Crystal; Symmetry; Method; Estimated band gap Eg [eV]
IrLu₅O₁₅Si₃; P2₁/m, #11; ML-HSE06; 3.8
GaSb15O24; Pm; ML-G0W0 with spin-orbit coupling; 3.9
In(HfH₂N₂)(HfH₄N₂)(HfH₅PAg₃N₂)₂(PAg₃)(AgH)₂·H₂Ag; P1, #1; ML-HSE06+D3; 0.7
BiClI₂; C2/m, #12; ML-HSE06; 2.9
As₂Cu₂KS₆Y; Pmn2₁, #31; an ML model of an optimally tuned hybrid with spin-orbit coupling; 2.7
Ba4TiAs4; P-43n; ML-HSE06; 1.7
CaFN₃Th₂; Cc, #9; ML-HSE06; 2.8
Ba₅Bi₂OS; P4/mmm, #123; ML-HSE06; 0.9
AgSe₂Tl₃; P2₁2₁2₁, #19; ML-DD-r²SCANH with spin-orbit coupling; 0.9
In₆Mg₃Mn₂S₁₆; P1, #1; ML-G0W0 with spin-orbit coupling; 1.2
AlCa₃₀NiO₃₂; P4/mmm, #123; ML-HSE06; 2.7
HfMn2SiPd20; P63/mmc; ML-HSE06; 0.0
InScSe₂; P6₃/mmc, #194; ML-GW (G0W0 from r²SCAN); 0.9
InKMg₂O₄; P2/m, #10; ML-HSE06; 4.4
Bi₈P₂Te; C2/m, #12; ML-HSE06; 0.0
Na8MnTe5MoSe; P4/mmm; ML-HSE06; 1.3
PbMgZnF6; P-31c; ML-HSE06; 6.1
HgO₆Pt₂; Pnnm, #58; ML-HSE06; 0.0
Mg₆O₃₁P₆Ta₄; C2/c, #15; ML-HSE06; 5.4
Se₃SiSn; P2₁/m, #11; ML-DD-r²SCANH with spin-orbit coupling; 1.4
C₁₃H₈BrN₃O; P-1, #2; ML-HSE06; 3.1
Ca₅O₁₄Sc₆; Cmc2₁, #36; an ML model of an optimally tuned hybrid with spin-orbit coupling; 5.9
NbO₆Ta₂; P4₂/mnm, #136; ML-GW (G0W0 from r²SCAN); 0.6
Tc9H20C16N3O4; P-1; ML-HSE06; 2.0
AuBa₆N₃; P2₁/m, #11; ML-HSE06; 0.0
GePdTe; Pca2₁, #29; ML-G0W0 with spin-orbit coupling; 0.1
SnK2SbSe2S2; Pmn21; ML-HSE06; 0.7
Ta2PH3N6; I-43m; an ML model of an optimally tuned hybrid with spin-orbit coupling; 2.7
KAgFe2S4; Pc; ML-HSE06; 2.1
As₂MgS₆; C2/c, #15; ML-HSE06; 2.4
LiO₆PW; Pna2₁, #33; ML-HSE06; 4.7
Be₅SeTe₄; I-4, #82; ML-HSE06; 2.8